Estimates, from a fitted model

# ML-estimated formation enthalpy [eV/atom]; ML-estimated volume per atom [Å³]
PaI₅: -1.01, 43.4
Sn₂U: -0.33, 25.9
In₅Th₃: -0.45, 27.3
PuCe₃Si₄: -0.77, 23.7
PaF5: -3.88, 15.37